Surrogate-model predictions

formula	symmetry	system	method	remark	result
wurtzite AlN	P63mc	Be on Al's site next to interstitial vanadium (V, which isn't a vacancy)	estimated HSE06	shallow levels aren't counted	transition level above valence band (+1/0) 3.38 eV
diamond	-	Mo_C with a neighbouring V_C in the 0 charge state	ML-estimated r2SCAN	-	long-range migration barrier 8.97 eV
W	Im-3m	La migration by the vacancy mechanism, bcc, on W's site, paired with a vacancy of W	estimated r2SCAN	-	activation energy for migration 2.19 eV
monoclinic ZrO2	-	vacant Zr site and N at a site normally held by O side by side	ML-predicted HSE06	-	defect-pair binding energy for N_O(-1) + v_Zr(-1) → N_O–v_Zr(-2) 2.28 eV